Estimates for ideal, clean interfaces

tetragonal Mo3B2 (110) deposited on orthorhombic CsPbBr3 (010) | estimated r2SCAN+rVV10 (remark: this method failed a lab check: work of separation) | work of separation 1.5 J/m²
cubic MgAu (111) deposited on trigonal AgScSe2 (0001) | estimated r2SCAN+rVV10 (remark: this method failed a lab check: work of separation) | work of separation 1.8 J/m²
R-3c IrF3(0001) on C2/m As2Te3(001) | estimated r2SCAN+rVV10 | work of separation 1.4 J/m²
P3121 AlAsO4(01-12) on R-3 NaBiO3(0001) | estimated r2SCAN+rVV10 | work of separation 0.3 J/m²